Update: LiGeB6 ML-estimated band gap is 2.5 electron volts.
Update: PdClF ML-estimated refractive index is 2.18.